Estimated by a model fitted to DFT

## monoclinic HfO2, (Sr_Hf–Na_Hf) defect complex
ML-predicted hybrid DFT (HSE06) results
remark: shallow levels aren't counted
(3-/5-) charge transition level above the VBM: 2.54 eV

## m-ZrO2, (K_i–Sc_Zr) defect complex
estimated hybrid DFT (HSE06) results
remark: shallow levels aren't counted
(+/0) charge transition level above the VBM: 0.42 eV

## 4H-SiC (P63mc), Sn on C's site next to interstitial Fe
estimated hybrid DFT (HSE06) results
remark: shallow levels aren't counted
(+/0) charge transition level above the VBM: 2.15 eV

## theta-Al2O3 (No. 12), (O_Al–Be_Al) defect complex
estimated hybrid DFT (HSE06) results
remark: shallow levels aren't counted
(0/-) charge transition level above the VBM: 3.23 eV

## Ge, (Be_i–Br_Ge) defect complex
ML-hybrid DFT (HSE06) results
remark: shallow levels aren't counted
(2+/+) charge transition level above the VBM: 0.16 eV

## zinc-blende BN, (Fe_i–C_B) defect complex
ML-hybrid DFT (HSE06) results
remark: shallow levels aren't counted
(0/-) charge transition level above the VBM: 5.02 eV

## bromellite (BeO), (Li_Be–C_Be) defect complex
ML-estimated hybrid DFT (HSE06) results
remark: shallow levels aren't counted
(3-/5-) charge transition level above the VBM: 9.23 eV

## alpha-quartz SiO2, (Cu_i–B_Si) defect complex
estimated hybrid DFT (HSE06) results
remark: shallow levels aren't counted
(+/0) charge transition level above the VBM: 2.74 eV

## zinc-blende GaAs (F-43m), Nb on Ga's site next to Te on As's site
surrogate hybrid DFT (HSE06) results
remark: shallow levels aren't counted
(2+/+) charge transition level above the VBM: 0.2 eV

## rutile SnO2 (P42/mnm), C on O's site next to Cd on Sn's site
ML-hybrid DFT (HSE06) results
remark: shallow levels aren't counted
(4+/2+) charge transition level above the VBM: 1.37 eV

## diamond cubic Si (Fd-3m), interstitial Fe next to interstitial O
ML-estimated hybrid DFT (HSE06) results
remark: shallow levels aren't counted
(+/0) charge transition level above the VBM: 0.75 eV

## AlN, (Si_N–Sc_Al) defect complex
ML-hybrid DFT (HSE06) results
remark: shallow levels aren't counted
(4+/3+) charge transition level above the VBM: 0.34 eV

## beta-Ga2O3 (C2/m), Mo on Ga's site next to interstitial Li
ML-predicted hybrid DFT (HSE06) results
remark: shallow levels aren't counted
(2+/+) charge transition level above the VBM: 2.72 eV

## zircon-type HfSiO4, (Si_Hf–In_Si) defect complex
surrogate hybrid DFT (HSE06) results
remark: shallow levels aren't counted
(0/-) charge transition level above the VBM: 1.19 eV

## wurtzite GaN (P63mc), Cd on Ga's site next to interstitial Fe
ML-estimated hybrid DFT (HSE06) results
remark: shallow levels aren't counted
(2+/+) charge transition level above the VBM: 0.47 eV